Note: every value here is a machine-learned estimate of the named method's result; none was calculated or measured. Some random noise has been added.

Within the estimated HSE06 approximation, the binding energy for the 1NN complex of interstitial Au with one Ga atom in place of a host Ti atom in SrTiO3 (I4/mcm) (remark: all defects neutral) takes the value about 0.9 eV.
Next is interstitial B and Li substituting for Ge in adjacent positions in the SiGe, ordered as zinc blende (the real alloy is random) lattice, where estimated HSE06 puts the pair binding energy (energy of the isolated neutral defects minus that of the neutral pair) at about 5.5 eV.
This section concerns TaN(001) (rock salt structure) coated with Cr(110), with 8.7e14 atoms/cm² of N at the boundary (remark: not checked against measurements), whose relaxed separation work (lower of the values for leaving the impurity on the film or on the substrate) in estimated r2SCAN is 3.2 J/m2.
Note on one La atom in place of a host Ge atom adjacent to Pt at an interstitial site in SiGe: neutral binding energy (referenced to the two isolated neutral defects, positive if pairing is favoured) with estimated HSE06 is 2.76 eV.
For Mg substituting for Mo as a nearest neighbour of a single As atom replacing Se in monolayer MoSe2 (remark: all defects neutral), estimated HSE06 gives the defect-pair binding energy as 0.7 eV.
